Surrogate-model predictions.

With ML-r²SCAN, we obtain for an Y3Mo gate electrode on a-Al2O3 (remark: a learned potential made the glass) a unrelaxed work of separation of 3.57 J/m². Calculations on Ba4Cr4Ag4Te3Se9 in C2 with ML-r²SCAN+rVV10 yield a hole mass of 0.83 m_e. With an ML model of a learned potential, we obtain for amorphous Sb83Sr17 oxide a density of 4.46 g/cm³. With ML-r²SCAN with HSE06 band edges, we obtain for an Au2Bi contact to 4H-SiC(0001) (remark: this method failed a lab check) an electron barrier of 1.56 eV. With ML-r²SCAN with HSE06 band edges, we obtain for a Hf5Ge3 contact to CdSe(0001) (remark: this method failed a lab check) an electron barrier of -0.56 eV. With an ML model of a dielectric-dependent hybrid with spin–orbit coupling, we obtain for PbTiO3/K0.5Na0.5NbO3 on BiAl0.25Sc0.75O3(001) (remark: this method failed a lab check) an electron barrier from the first layer into the second of -0.42 eV. Calculations on KSr2Ta3O10 (potassium strontium tantalum oxide) in P4/n with ML-PBE0 yield an estimated band gap of 4.67 eV. Calculations on the nickel–niobium anti-site defect pair in NbNi2 intermetallic in P63/mmc (charge: 0) with ML-r²SCAN yield an energy to exchange two nearby atoms of 1.29 eV. With ML-r²SCAN, we obtain for a (1 0 0) slab of BeMn4P2 (beryllium manganese phosphide) in P42/mnm an adsorption energy of F by r2SCAN of -1.71 eV. With ML-r²SCAN, we obtain for La3Ir2Au intermetallic in Pnma a bulk modulus of 71 GPa. With ML-r²SCAN+rVV10, we obtain for a-SiO2-ZrO2-Al2O3-B2O3 (molar ratio 42.4:40:13.5:4.1) (remark: a learned potential made the glass) a density of 3.52 g/cm³. With ML-PBEsol, we obtain for a (1 0 2) slab of LaMnCoSi2 (lanthanum manganese cobalt silicide) in P4/nmm a work function of 3.73 eV.